Surrogate-model predictions for known or invented materials.

crystal  method  valence offset (film less substrate) [eV]
P63/mmc WS2 (0001) deposited on Fm-3m LiI (111)  ML-r²SCAN+rVV10 with HSE06 band edges  0.10